Surrogate-model predictions (not first-principles results).

With ML-DFT-r2SCAN, we obtain for ThGePOs₂ in P4/nmm a resistivity ρ at 300 K of 42 μΩ cm.

With ML-PBEsol+SOC, we obtain for Sc₂MnRh₉ in P4/mmm a resistivity ρ at 300 K of 31 μΩ cm.

With ML-DFT-PBEsol, we obtain for ScZr₂Si₂N₂ in R3̄m a resistivity ρ at 300 K of 27 μΩ cm.

Calculations on Nb3Ru in P-1 with ML-DFT-PBEsol yield a resistivity ρ at 300 K of 15 μΩ cm.

Calculations on Mo₂N in P3̄1m with ML-DFT-r2SCAN yield a resistivity ρ at 300 K of 49 μΩ cm.

Calculations on Mg₆AgAl in P4/nbm with ML-DFT-r2SCAN yield a resistivity ρ at 300 K of 8 μΩ cm.

With ML-DFT-r2SCAN, we obtain for Ag₂Zn₃ in C2/m a resistivity ρ at 300 K of 6 μΩ cm.

Calculations on BaCa₂LaIr in P2₁ with ML-DFT-r2SCAN yield a resistivity ρ at 300 K of 80 μΩ cm.

With ML-PBEsol+SOC, we obtain for Au₂ZrSc in Fm3̄m a resistivity ρ at 300 K of 42 μΩ cm.

Calculations on MgZn₂Cu₁₀Ge in Cc with ML-DFT-r2SCAN yield a resistivity ρ at 300 K of 9 μΩ cm.

With ML-DFT-PBEsol, we obtain for V₂AlC in P6₃/mmc a resistivity ρ at 300 K of 16 μΩ cm.

Calculations on LuSe in Fm3̄m with ML-DFT-r2SCAN yield a resistivity ρ at 300 K of 41 μΩ cm.

With ML-DFT-r2SCAN, we obtain for Y₄PdC₂ in Cmcm a resistivity ρ at 300 K of 109 μΩ cm.

Calculations on CrWS in P4/nmm with ML-DFT-PBEsol yield a resistivity ρ at 300 K of 47 μΩ cm.

With ML-DFT-r2SCAN, we obtain for ZrNiSi in P6₃/mmc a resistivity ρ at 300 K of 31 μΩ cm.

With ML-DFT-PBEsol, we obtain for Mg₈RuPt₂ in Immm a resistivity ρ at 300 K of 16 μΩ cm.

Calculations on Cr₂Ge in I4/mcm with ML-DFT-r2SCAN yield a resistivity ρ at 300 K of 74 μΩ cm.

Calculations on Ca₃Al₃Ga₉Pt₈Rh₁₅ in P1 with ML-DFT-r2SCAN yield a resistivity ρ at 300 K of 45 μΩ cm.

Calculations on Mn₄Rh₂IrPt in I4/mmm with ML-DFT-r2SCAN yield a resistivity ρ at 300 K of 16 μΩ cm.

With ML-PBEsol+SOC, we obtain for Hf₃Zr₂N in P3̄m1 a resistivity ρ at 300 K of 87 μΩ cm.

Calculations on Dy₂MgAl₂Cu in P4/mmm with ML-DFT-r2SCAN yield a resistivity ρ at 300 K of 28 μΩ cm.

Calculations on Ti₂N in P4₂/mnm with ML-DFT-PBEsol yield a resistivity ρ at 300 K of 21 μΩ cm.

With ML-DFT-r2SCAN, we obtain for ZnAg₂Sn₃Ge₄ in C2 a resistivity ρ at 300 K of 54 μΩ cm.

Calculations on CaYGeSbIr in P4/mbm with ML-DFT-r2SCAN yield a resistivity ρ at 300 K of 64 μΩ cm.

Calculations on TlMnUS₃ in Cmcm with ML-DFT-r2SCAN yield a resistivity ρ at 300 K of 104 μΩ cm.

Calculations on YZr₆CoSi₇ in Immm with ML-PBEsol+SOC yield a resistivity ρ at 300 K of 82 μΩ cm.

With ML-DFT-r2SCAN, we obtain for La2Tb3Ge4 in R-3 a resistivity ρ at 300 K of 225 μΩ cm.

With ML-DFT-r2SCAN, we obtain for Zr₂Ge in Pnma a resistivity ρ at 300 K of 74 μΩ cm.

Calculations on Er₂Al₃Si in R3̄m with ML-DFT-r2SCAN yield a resistivity ρ at 300 K of 23 μΩ cm.

Calculations on CaZn₆CuSb₂Ir in P4̄m2 with ML-PBEsol+SOC yield a resistivity ρ at 300 K of 41 μΩ cm.

With ML-DFT-PBEsol, we obtain for Sr2MoO4 in P4/mmm a resistivity ρ at 300 K of 31 μΩ cm.

With ML-DFT-r2SCAN, we obtain for NaSc₃Ti₅V₆N₁₅ in C2 a resistivity ρ at 300 K of 101 μΩ cm.